Calculated results with some random noise added

| crystal | symmetry | system | functional | remark | result |
|---|---|---|---|---|---|
| bixbyite In2O3 | - | (F_O + Zr_In) complex | approximate HSE06 hybrid DFT | - | binding energy (positive if they attract) (between neutral defects) -0.32 eV |
| monoclinic HfO2 | - | (Sc_Hf + Ti_Hf) complex | approximate HSE06 hybrid DFT | the host may rearrange around Sc_Hf(+1) | binding energy (positive if they attract) (Fermi level at the host's own trapped hole's level) -0.04 eV |
| zinc-blende GaAs | F-43m | Mg on Ga's site next to Si on As's site | approximate HSE06 hybrid DFT | - | binding energy (positive if they attract) (Fermi level at the conduction band's bottom) -0.59 eV |
| 4H-SiC | P6_3mc, no. 186 | (Ga_Si + O_C) complex | approximate HSE06 hybrid DFT | - | binding energy (positive if they attract) (Ga_Si(-1) + O_C(+2) → Ga_Si–O_C(+1)) 1.81 eV |
| zinc-blende BN | - | (v_B + H_i) complex | approximate HSE06 hybrid DFT | - | binding energy (positive if they attract) (v_B(-1) + H_i(+1) → v_B–H_i(0)) 5.88 eV |
| monoclinic ZrO2 | P2_1/c, no. 14 | (F_O + Sr_Zr) complex | approximate HSE06 hybrid DFT | the host may rearrange around Sr_Zr(0) | binding energy (positive if they attract) (between neutral defects) 3.76 eV |
| Si | - | (As_Si + Ni_i) complex | approximate HSE06 hybrid DFT | - | binding energy (positive if they attract) (As_Si(+1) + Ni_i(0) → As_Si–Ni_i(+1)) -0.14 eV |
| α-Al2O3 | - | (La_Al + v_Al) complex | approximate HSE06 hybrid DFT | La_Al–v_Al(0) can rearrange into a lower defect; the host may rearrange around La_Al–v_Al(0); La_Al–v_Al can rearrange into a lower defect; v_Al can rearrange into a lower defect | binding energy (positive if they attract) (La_Al(0) + v_Al(0) → La_Al–v_Al(0)) 2.68 eV |
| CuAu-I ordered In0.5Ga0.5As | P-4m2, no. 115 | (Te_As + Te_As) complex, alloy with ordered site occupancy | approximate HSE06 hybrid DFT | - | binding energy (positive if they attract) (Fermi level at the conduction band's bottom) -0.37 eV |
| gallium nitride GaN | - | (Al_Ga + O_N) complex | approximate HSE06 hybrid DFT | - | binding energy (positive if they attract) (Fermi level at the valence band's top) -0.17 eV |
| zinc-blende SiGe | F-43m | Sn on Ge's site next to a vacancy of Si, an ordered alloy | approximate HSE06 hybrid DFT | Sn_Ge(0) can rearrange into a lower defect | binding energy (positive if they attract) (Sn_Ge(0) + v_Si(-2) → Sn_Ge–v_Si(-2)) 1.21 eV |
| A-type La2O3 | - | (F_O + O_i) complex | approximate HSE06 hybrid DFT | the host may rearrange around F_O–O_i(+1) | binding energy (positive if they attract) (F_O(+1) + O_i(0) → F_O–O_i(+1)) 0.02 eV |
| 2H-WSe2 | P6_3/mmc, no. 194 | (Nb_W + v_Se) complex | approximate HSE06 hybrid DFT | - | binding energy (positive if they attract) (between neutral defects) -0.03 eV |
| HfZrO4 | Pc | N on O's site next to Ti on Hf's site, an ordered alloy | approximate HSE06 hybrid DFT | - | binding energy (positive if they attract) (between neutral defects) 0.55 eV |
| β-Ga2O3 | C2/m | Fe on Ga's site next to In on Ga's site | approximate HSE06 hybrid DFT | - | binding energy (positive if they attract) (Fe_Ga(0) + In_Ga(0) → Fe_Ga–In_Ga(0)) 0.15 eV |
| indium phosphide InP | - | (Si_In + Sn_In) complex | approximate HSE06 hybrid DFT | - | binding energy (positive if they attract) (between neutral defects) 0.22 eV |